# Output of a DFT surrogate for real and hypothetical materials (not simulated directly)

formula	symmetry	system	theory	ionization energy [eV]
Ag3Li9Cl4O4(110) slab	P-1, No. 2	from the bulk band edges	ML-DFT-r2SCAN	4.91
Cr3GaS5(1-11) slab	P1, No. 1	from the bulk band edges	ML-DFT-HSE06	6.05
Sr2FeC2N2(010) slab	Ibam, No. 72	from the bulk band edges	ML-DFT-HSE06	2.68
TiMgN2(101) slab	I-42d, No. 122	from the bulk band edges	ML-DFT-HSE06	5.20
Zn2SO3(010) slab	Imm2, No. 44	from the bulk band edges	ML-DFT-HSE06	7.00
NpKF6(01-12) slab	R-3m, No. 166	from the bulk band edges	ML-r2SCAN+U	7.76
Sn3(HPO4)(SeO3)2·H2O	P-1	(001) surface, from the bulk band edges	ML-DFT-HSE06	6.58
LaHBrF	R-3m	(11-26) surface, from the bulk band edges	ML-DFT-HSE06	6.99